Neural-network predictions for real and hypothetical materials

With ML-DFT (r2SCAN), we obtain for a (30-32)-oriented surface of Sc₆SiPd₂ (P-62m) an electron work function of 3.36 eV.